Neural-network predictions for known or invented materials (not simulated directly):

Ti16In3Bi8N9 (P-3m1), (0001) surface; ML-r²SCAN; vacuum work function 4.10 eV
Ti5Ge2C3 (R-3m); ML-r²SCAN; shear modulus G 132 GPa
YGa2/GaP(110) Schottky junction; ML-r2SCAN with HSE06 band edges (remark: this method failed a lab check); electron barrier height 1.13 eV
Ta2Cr3Al (R-3m); ML-r²SCAN; formation energy -0.05 eV atom⁻¹
ML α-In2Se3 (octahedral In down) supported on Os(10-10); ML-r2SCAN+rVV10 with HSE06 band edges (remark: this method failed a lab check); electron barrier height 0.01 eV
La6Zn2Ga (Fmmm); ML-r²SCAN; ω_p 2.91 eV
Ag2SiTeS2 (Imm2); ML-r2SCAN+rVV10; effective mass (holes) 0.69 m₀
Ag2LuInS4 (I-4); ML-HSE06; high-frequency relative permittivity 5.31